Estimates, from a fitted model

Columns: ML-estimated energy gap [eV]; ML-estimated thermal conductivity λ [W/(m K)]; ML-estimated atomic volume [Å³]; ML-estimated formation enthalpy [eV/atom]
CuB0.2C0.8SNI0.01 3.56, 1.9, 16.57, 0.07
LaKTeO4 4.01, 1.2, 18.09, -2.4
MnTe0.45Se0.35N0.006S0.194 2.04, 1.5, 24.5, -0.68
Li3GaSb2 0.82, 3.8, 21.4, -0.52
CuIn3Rb2Se6 1.59, 0.74, 30.1, -0.9
BaNiNb2O5 0.63, 3.6, 13.08, -2.6
MnCrSnBiO6 1.72, 2.2, 11.93, -1.9
YGa3H12 5.52, 3.6, 13.46, -0.05
La5B2N7 2.57, 3.3, 14.98, -1.5
IrMnSr2O6 0.61, 2.4, 11.94, -2.2
Ta1.98P0.02NiO6 3.71, 4.6, 11.24, -2.7
Cs6SBr4 (space group P4/mnc) 3.94, 0.50, 43.0, -1.8
YCsSiS4 3.76, 1.1, 26.8, -1.7
Sn0.48Ca0.52S 1.57, 1.6, 24.0, -1.5
GaZn2KO4 3.73, 5.4, 13.63, -2.0
Rb2BaSnTe4 1.57, 0.62, 39.8, -1.1
ZrRb2Br6 3.41, 0.58, 34.1, -1.9
Xe0.98Pr0.02 8.74, 2.1, 58.9, -0.62
WS1.3Se0.7 1.91, 47, 18.68, -0.8
Tl2Cs2Cl6 2.46, 0.55, 33.5, -1.5
Ce0.2La0.8Zn3P3 0.42, 2.4, 20.1, -0.75
Sb0.2Bi0.8SI 1.62, 0.65, 30.0, -0.39
Sn2Cd6Li4GeS14 2.76, 2.1, 23.2, -0.9
Er0.8Ce0.2Pd0.96Sb (space group F-43m) 0.32, 1.7, 22.9, -1.2